Properties predicted by machine learning for materials that may not exist:

With ML-r2SCAN+rVV10 with HSE06 band edges, we obtain for Fm-3m HoS(100) on I-42d CuAlSe2(110) (remark: this method failed a lab check; 4f levels left out) an n-type SBH of 0.8 eV.
With ML-r2SCAN+rVV10 with HSE06 band edges, we obtain for a hexagonal NdGa2 (10-11)/tetragonal CuAlS2 (101) Schottky contact (remark: this method failed a lab check; 4f levels left out) an n-type SBH of 1.5 eV.
With ML-r2SCAN+rVV10 with HSE06 band edges, we obtain for a fcc Al (111)/rhombohedral Al6Ge5 (11-20) Schottky contact (remark: this method failed a lab check) an n-type SBH of 0.6 eV.
Calculations on a fcc Co (100)/cubic TiCoSb (110) Schottky contact with ML-r2SCAN+rVV10 with HSE06 band edges (remark: this method failed a lab check) yield an n-type SBH of 0.6 eV.
Calculations on a hexagonal Hf2S (0001)/rhombohedral CdCN2 (11-20) Schottky contact with ML-r2SCAN+rVV10 with HSE06 band edges (remark: this method failed a lab check) yield an n-type SBH of 1.3 eV.
With ML-r2SCAN+rVV10 with HSE06 band edges, we obtain for a tetragonal FePt (001)/trigonal CaMg2As2 (0001) Schottky contact (remark: this method failed a lab check) an n-type SBH of 0.7 eV.
Calculations on a cubic La (100)/orthorhombic perovskite NaMgF3 (001) Schottky contact with ML-r2SCAN+rVV10 with HSE06 band edges (remark: this method failed a lab check) yield an n-type SBH of 1.8 eV.
With ML-r2SCAN+rVV10 with HSE06 band edges, we obtain for a hexagonal ZrB2 (11-20)/rhombohedral Sb2Te2Se (0001) Schottky contact (remark: this method failed a lab check) an n-type SBH of -0.2 eV.